Estimated by a model fitted to DFT

crystal	method	remark	work of separation [J/m²]
NiAl(111) [Pm$\bar{3}$m] grown on ZrC(100) [Fm$\bar{3}$m]	ML-estimated r²SCAN+rVV10	-	3.17
Ru(0001) coating on Sn-ended CaSnO$_3$(010) (orthorhombic perovskite structure)	ML-estimated r²SCAN+rVV10	this method failed a lab check: a work of adhesion's change between two substrates	2.34
CoAl(100) [Pm$\bar{3}$m] grown on Pt$_3$Si(11$\bar{1}$) [C2/m]	ML-estimated r²SCAN+rVV10	-	4.55
In(101) [I4/mmm] grown on CdZnTe$_2$(100) [P$\bar{4}$m2] [zincblende (110)]	ML-estimated r²SCAN+rVV10	this method failed a lab check: work of separation	0.48
Tl(0001) coating on TiO2-ended BaTiO$_3$(001) (cubic perovskite structure)	ML-estimated r²SCAN+rVV10	this method failed a lab check: a work of adhesion's change between two substrates	0.72
LiPb(01$\bar{1}$2) [R$\bar{3}$m] grown on HfO$_2$(10$\bar{1}$) [P2$_1$/c]	ML-estimated r²SCAN+rVV10	this method failed a lab check: work of separation	1.25
I41/amd CaCrO4(110) on P42/mmc PtS(110)	ML-estimated r²SCAN+rVV10	-	0.6
Bi(01$\bar{1}$2) [R$\bar{3}$m] grown on DyH$_2$(110) [Fm$\bar{3}$m]	ML-estimated r²SCAN+rVV10	-	1.04
R-3m MgAl2Se4(0001) on F-43m AlP(111)A	ML-estimated r²SCAN+rVV10	-	0.32
R-3m Sb(0001) on Fm-3m HoTe(100)	ML-estimated r²SCAN+rVV10	-	0.63
LaPd$_3$(100) [Pm$\bar{3}$m] grown on PdTe$_2$(0001) [P$\bar{3}$m1]	ML-estimated r²SCAN+rVV10	-	1.95
R-3c Ga2O3(10-11) on Fm-3m K2PdCl6(100)	ML-estimated r²SCAN+rVV10	-	0.33